Estimates, from a fitted model

Columns: ML-estimated band gap [eV]; ML-estimated atomic volume Ω [Å³ per atom]; ML-estimated bulk modulus B [GPa]; ML-estimated shear modulus [gigapascals]; ML-estimated melting point [K]
La2VCo0.8Mg0.2O6 0.57 12.0 157 63 2000
Y3Si5.8W0.2N11 3.42 11.8 168 100 2100
Cu1.98Ba0.02GeO4 (Fd-3m) 2.38 10.5 128 60 1500
Ca3NiO4 3.52 12.5 123 78 2400
Hf0.07Se2Zr0.93 1.09 25 36.0 23 1600
Ce2Ga3.6As8.4Pt 0.58 22 82 39 1300
Rb2VAgSe2.2S1.8 1.56 29 18.8 8 930
ZnCo2(PS3)2 1.67 18.5 43.8 25 1100
Sr3Al2Cu2N2O5 2.25 12.8 123 67 1700
Ag0.008Sn0.0097Ge0.9563B0.026 0.61 22 72 42 860
Tb4NdFe3S2O15 2.31 13.0 118 48 1600
CsBr3O 2.21 33 8.9 4.3 480
ordered KIn0.5Ga0.5S2 3.26 26 27.9 13 1200
Ir0.45Ge0.55O2 1.29 10.1 259 100 1500
LiPb2O4 1.98 13.7 84 35 1200
Li2Ti0.08In2Si0.92Se6 2.47 25 30.8 16 1100
AsSeCl 2.19 26 17.2 10 490
Ba2As1.22Al0.78Se5 (P21) 1.84 29 33.7 18 1200
BaYAgS3 2.61 24 55 30 1600
Cu2SnSe4Pb 0.98 25 42.5 18 900
Ca4.2Sc0.8Al2Bi6 0.17 30 41.7 21 1200
Cs2SnI2.1Br3.9 1.89 39 10.6 5.7 760
ordered Mg0.5Zn0.5GeAs2 1.29 23 66 33 1100
ScY0.3La0.7O3 5.81 13.1 170 90 2400
Ni0.9Co0.1F2 5.38 11.1 112 45 1400
Na5NdO4 (Pmmn, no. 59) 3.90 15.1 61 33 1400
Fe0.82In0.18TeBr7 (P1, no. 1) 1.94 34 11.5 5.7 490
Ca0.5Sr0.5O 6.12 15.4 101 68 2700
NdPS 1.31 22 85 47 1900
CoTa2O5.85N0.096Cl0.004 3.10 11.4 207 90 2000
AlF5Li4O2Zn 7.45 9.5 78 47 1200
As1.96Yb0.04S3 2.37 24 14.3 11 620